Within ML-r2SCAN meta-GGA, triclinic Cu31 Re9 in P1 is found to have a shear elastic modulus of 64 GPa. monoclinic C5 Mo1 Sc2 Ti2 in C2/m was studied in ML-r2SCAN meta-GGA, where its B0 equals 232 GPa. the junction between GaSb and InSb0.3125P0.6875 grown on AlAs0.625Sb0.375(001) was studied in ML-HSE06 with spin–orbit coupling (remark: this method failed a lab check), where its valence band step from InP0.6875Sb0.3125 to GaSb equals 0.5 eV. monoclinic Ni1 P2 S6 in C2 was studied in ML-HSE06 hybrid DFT, where its estimated band gap equals 1.0 eV. Within ML-r2SCAN meta-GGA, triclinic As3 Ge2 Mg1 Sr1 in P-1 (at 300 K) is found to have a lattice contribution to thermal conductivity in the isotopically pure limit of 2.3 W m⁻¹ K⁻¹. Within ML-HSE06 hybrid DFT, a (110)-oriented surface of tetragonal As2 Ba4 Te1 in I-42d (from the bulk band edges) is found to have an E_vac − E_VBM of 3.8 eV. The (0001) surface of TaFe3 in P63/mmc was studied in ML-r2SCAN meta-GGA, where its E_vac − EF equals 4.7 eV. triclinic Ge1 Ni3 O5 in P-1 was studied in ML-r²SCAN+U (remark: without LO-TO splitting), where its highest phonon wavenumber at q = 0 (without LO–TO splitting) equals 697 cm⁻¹.